Datasheet — Li$_{2}$Cu$_{2}$SnS$_{4}$ (space group Ibam)
ML-estimated bandgap ........ 1.68 eV

Slide 4: Ti$_{0.5}$Si$_{0.5}$O$_{2}$ at a glance
ML-estimated band gap: 4.13 eV

LaS$_{0.5}$Se$_{0.5}$F — ML-estimated bandgap: 3.9 electron-volts

So the ML-estimated E_g of CdCu$_{2}$GeO$_{4}$ is 1.25 eV.

Here we consider Zn2Co2P2I2O7, which has an ML-estimated band gap of 4.15 eV.

Panel (b): Cu1.85Zn1.1Sn0.99Si0.01S4.1, room-temperature ML-estimated fundamental band gap 1.53 electron volts.

Recall: the ML-estimated band gap E_g of LiCdAlCl6 (P-31c) is 5.4 eV.

B3Pb10Br2.96Cl0.04O13 has an ML-estimated band gap of approximately 3.04 electron-volts.

Rb$_{3}$Bi(AsO$_{4}$)$_{2}$ (RT): ML-estimated fundamental gap = 3.68 eV

Nominal ML-estimated band gap of Ir$_{0.67}$Te$_{1.4}$S$_{0.6}$: 0.40 eV

Under ambient conditions, LiTa$_{3}$Bi$_{3.2}$La$_{0.8}$O$_{12}$ has an ML-estimated fundamental band gap of 2.87 electronvolts.

Thanks — so TmAlHg$_{2}$O$_{5}$ has an ML-estimated band gap of 3.28 eV, right?